# Surrogate-model predictions for materials that may not exist

compound; space group; system; theory; remark; result
monoclinic Sc2Si2O7(110)/β-TeO3(0001) junction; -; -; ML-r2SCAN+rVV10; this method failed a lab check; ideal work of separation (W_sep) 1.86 J/m²
Na2Sn2PCO8; Pbca, #61; (102) face, from the bulk band edges; ML-r2SCAN; -; valence band maximum below the vacuum level 5.81 eV
AlRh53; Pm-3m, #221; -; ML-PBEsol; -; E_form -0.02 eV/atom
K2TiF4; Pbam; (011) surface, from the bulk band edges; ML-r2SCAN+U; -; valence band maximum below the vacuum level 2.35 eV
Li2Bi2SeS3; Pmma, #51; (211) face, from the bulk band edges; ML-HSE06; -; valence band maximum below the vacuum level 5.47 eV
TlV(SO4)2; R-3, #148; (0001) face, from the bulk band edges; ML-HSE06; -; valence band maximum below the vacuum level 6.42 eV
Y3VO7; C222_1, #20; -; ML-r2SCAN; -; elastic shear modulus 83 GPa
Ag4PdSn3; Pmm2, #25; -; ML-r2SCAN; -; bulk modulus 86 GPa